According to ML-r2SCAN+rVV10 with HSE06 band edges, Al(100)/monolayer PtS2 (remark: this method failed a lab check) has an n-type Schottky barrier height of 1.09 eV.